Surrogate-model predictions

We ran ML-HSE06 on Te occupying one O site with C substituting for O as its nearest neighbour in o-HfO2 in Pca21 and found that its pair binding energy (C_O(-2) + Te_O(0) → C_O–Te_O(-2)) is 0.5 eV. We ran estimated HSE06 on the nearest-neighbour pair of the Na-on-Al substitution and the Sc_Al substitutional defect in wurtzite AlN and found that its binding energy, neutral complex from neutral partners is 0.14 eV. We ran ML-estimated HSE06 on the Cl_i-Cu_i pair in 3C-SiC and found that its neutral binding energy is 1.56 eV. We ran ML-predicted HSE06 on an extra, interstitial oxygen atom beside nickel in place of one gallium atom in β-Ga2O3 and found that its binding energy (positive if they attract) (between neutral defects) is 0.85 eV. We ran estimated HSE06 on Cl on the O site paired with a Li_i interstitial in hexagonal La2O3 (remark: shallow levels aren't counted) and found that its energy of the +4/+2 transition above the valence band top is 0.43 eV. When Nb interstitial in charge state +2 in Al2O3 (θ-phase) is calculated with ML-estimated HSE06, the long-range migration barrier is 1.45 eV. When C on Ga's site next to Si on Sb's site in zinc-blende GaSb in F-43m is calculated with estimated HSE06, the binding energy (attraction positive) for C_Ga(+1) + Si_Sb(-1) → C_Ga–Si_Sb(0) is 0.36 eV. We ran ML-HSE06 on a nearest-neighbor pair of a copper interstitial and beryllium on the titanium site in rutile TiO2 and found that its pair binding energy (Be_Ti(-2) + Cu_i(+1) → Be_Ti–Cu_i(-1)) is 0.67 eV. We ran ML-estimated HSE06 on Ni on Si's site next to interstitial H in silicon (remark: shallow levels aren't counted) and found that its (0/-1) level measured from the valence band maximum is 0.8 eV. We ran ML-estimated HSE06 on Sb on Zr's site next to interstitial Be in Hf0.5Zr0.5O2 in hafnia's polar orthorhombic form, with Hf and Zr in alternate (001) planes and found that its binding energy when E_F lies at the conduction band's bottom is -0.19 eV. We ran surrogate HSE06 on a nearest-neighbor pair of F at an O site and Cu in place of one Si atom in α-quartz SiO2 and found that its binding energy (positive if they attract) (between neutral defects) is 6.65 eV. We ran ML-HSE06 on a complex of Fe substituting for Zn and Ge at a Zn site in wurtzite ZnO and found that its neutral binding energy is 0.12 eV. We ran surrogate HSE06 on B on Y's site next to Na on Y's site in cubic Y2O3 in Ia-3 and found that its binding energy (positive if they attract) (B_Y(0) + Na_Y(-2) → B_Y–Na_Y(-2)) is 0.3 eV. We ran estimated r2SCAN on Zr(Ga) diffusing via V(Ga) [-2] in GaN in P63mc (wurtzite) and found that its migration barrier is 2.34 eV. We ran ML-predicted HSE06 on N on O's site next to W on Zr's site in m-ZrO2 (remark: shallow levels aren't counted) and found that its distance of the +4/+1 level below the conduction band is 3.97 eV. When a Cd_Si substitution next to interstitial hydrogen in β-Si3N4 is calculated with estimated HSE06 (remark: shallow levels aren't counted), the ε(-1/-3) − E_V is 4.77 eV.